# ML estimates

With ML-r2SCAN meta-GGA, we obtain for orthorhombic B5Sb3As2O18 [Cmmm] a frequency of the most intense IR-active phonon of 1207 cm^-1. With ML-r²SCAN+U, we obtain for Mg2V3O8 [C2/m] a frequency of the most intense IR-active phonon of 358 cm^-1. Calculations on triclinic RbRh2Br7 (rubidium rhodium bromide) [P-1] with ML-r²SCAN+rVV10 and r²SCAN yield a frequency of the most intense IR-active phonon of 238 cm^-1. With ML-r²SCAN+U and HSE06, we obtain for Ca2NiAsO7 [Cm] a frequency of the most intense IR-active phonon of 709 cm^-1. Calculations on orthorhombic Ni2Mg9Ca4Sb2Se18 [Pnma] with ML-r²SCAN+rVV10 and r²SCAN yield a frequency of the most intense IR-active phonon of 196 cm^-1. Calculations on rhombohedral ZrNa2TeO6 [R3] with ML-r2SCAN meta-GGA yield a frequency of the most intense IR-active phonon of 510 cm^-1. Calculations on monoclinic CrO3 (chromium oxide) [P21/c] with ML-r2SCAN meta-GGA yield a frequency of the most intense IR-active phonon of 735 cm^-1. Calculations on tetragonal Gd2Y8O15 (gadolinium yttrium oxide) [I4/mmm] with ML-r2SCAN meta-GGA yield a frequency of the most intense IR-active phonon of 307 cm^-1. With ML-r2SCAN meta-GGA, we obtain for tetragonal Cs2BaV4O12 (cesium barium vanadium oxide) [P4/nbm] a frequency of the most intense IR-active phonon of 766 cm^-1. With ML-r2SCAN meta-GGA, we obtain for monoclinic SmLaSiO5 [C2/m] a frequency of the most intense IR-active phonon of 823 cm^-1. Calculations on trigonal ZnCd3Ge5O14 [P321] with ML-r2SCAN meta-GGA yield a frequency of the most intense IR-active phonon of 699 cm^-1. Calculations on rhombohedral KInO2 (potassium indium oxide) [R-3m] with ML-r2SCAN meta-GGA yield a frequency of the most intense IR-active phonon of 302 cm^-1. With ML-r²SCAN+rVV10 and r²SCAN, we obtain for tetragonal Cu2Ba3Cs2As2S10 [P4/m] a frequency of the most intense IR-active phonon of 366 cm^-1. Calculations on Sr3SnSe4 [Pmm2] with ML-r²SCAN+rVV10 and r²SCAN yield a frequency of the most intense IR-active phonon of 101 cm^-1. Calculations on monoclinic BeSb2 (beryllium antimonide) [P21/c] with ML-r²SCAN+rVV10 and r²SCAN yield a frequency of the most intense IR-active phonon of 499 cm^-1. Calculations on orthorhombic BiRhF6 (bismuth rhodium fluoride) [Pnnm] with ML-r²SCAN+U and HSE06 yield a frequency of the most intense IR-active phonon of 508 cm^-1. With ML-r²SCAN+rVV10 and r²SCAN, we obtain for orthorhombic Ca3SeS2 [Fdd2] a frequency of the most intense IR-active phonon of 224 cm^-1. Calculations on Ag5CrCl8 [Imma] with ML-r²SCAN+U and HSE06 yield a frequency of the most intense IR-active phonon of 295 cm^-1. Calculations on orthorhombic NbCsB2S6 [Pmn21] with ML-r2SCAN meta-GGA yield a frequency of the most intense IR-active phonon of 740 cm^-1. With ML-r2SCAN meta-GGA, we obtain for tetragonal ThNBr [P4/nmm] a frequency of the most intense IR-active phonon of 377 cm^-1. With ML-r²SCAN+rVV10 and r²SCAN, we obtain for Na3PS4 [P-1] a frequency of the most intense IR-active phonon of 532 cm^-1. With ML-r2SCAN meta-GGA, we obtain for trigonal Ho2O2Te [P-3m1] a frequency of the most intense IR-active phonon of 357 cm^-1. Calculations on MgCo6Cu2O15 [P63/m] with ML-r²SCAN+U+rVV10 and HSE06 yield a frequency of the most intense IR-active phonon of 583 cm^-1. With ML-r²SCAN+rVV10 and r²SCAN, we obtain for Mg3MnSe4 [P-43m] a frequency of the most intense IR-active phonon of 274 cm^-1. Calculations on hexagonal CaBa2As2P4 [P63cm] with ML-r²SCAN+rVV10 and r²SCAN yield a frequency of the most intense IR-active phonon of 278 cm^-1. With ML-r2SCAN meta-GGA, we obtain for Ca2GaTaO6 [Cmc21] a frequency of the most intense IR-active phonon of 417 cm^-1. Calculations on orthorhombic Rb2Mg3S4 (rubidium magnesium sulfide) [Ibam] with ML-r²SCAN+rVV10 and HSE06 yield a frequency of the most intense IR-active phonon of 337 cm^-1. Calculations on triclinic Sr3Ga4O9 (strontium gallium oxide) [P-1] with ML-r2SCAN meta-GGA yield a frequency of the most intense IR-active phonon of 548 cm^-1. Calculations on orthorhombic K2PtSe2 (potassium platinum selenide) [Cmc21] with ML-r2SCAN meta-GGA yield a frequency of the most intense IR-active phonon of 198 cm^-1. Calculations on trigonal NaAgTc2O8 (sodium silver technetium oxide) [P-3m1] with ML-r2SCAN meta-GGA yield a frequency of the most intense IR-active phonon of 860 cm^-1. With ML-r2SCAN meta-GGA, we obtain for SrZn2Ti2O7 [Imm2] a frequency of the most intense IR-active phonon of 360 cm^-1. Calculations on orthorhombic Y3TcO7 (yttrium technetium oxide) [C2221] with ML-r²SCAN and HSE06 yield a frequency of the most intense IR-active phonon of 373 cm^-1.